These notes report only estimates from a machine-learned model of what the named methods would give, not calculations or measurements. Some random noise has been added.

For the complex formed when the Pt interstitial joins a vacancy with two Al on neighbouring lattice sites in diamond-cubic germanium (No. 227), we find the ML-predicted HSE06 hybrid DFT capture energy (drop in energy on adding one neutral interstitial to the neutral cluster) to be 4.1 eV.
If ML-predicted r2SCAN meta-GGA is used for LaGe (relaxed from COD 7222537) on Si(001) with the Al-on-Si substitution at the interface (remark: an idealized interface), the resulting segregation energy per atom (most stable interface position minus a position inside the semiconductor) is -0.81 eV.
The ML-predicted r2SCAN meta-GGA interfacial dopant segregation energy for Be occupying one Ge site at the interface of Ge(001) with an overlayer of Sc (remark: an idealized interface) is -1.5 eV.
In ML-predicted r2SCAN+rVV10, the relaxed work of separation (impurity left on the energetically preferred surface) associated with rock salt-structured TiN(110) coated with Cr(110), with 6.6e14 atoms/cm² of Zr at the boundary (remark: this method has passed no lab check, and failed one on pairs that react) is about 3.13 J m⁻².
Within the ML-predicted r2SCAN meta-GGA approximation, the interfacial dopant segregation energy for the Pd<sub>2</sub>As/Si(001) interface with one vanadium atom in an interstitial position (remark: an idealized interface) takes the value -2.25 eV.
For one Ag atom in an interstitial position at the junction of Gd and SiGe(110) (remark: an idealized interface), the ML-predicted r2SCAN meta-GGA segregation energy (minimum dopant energy over interface sites minus its energy within the semiconductor) is about -4.97 eV.
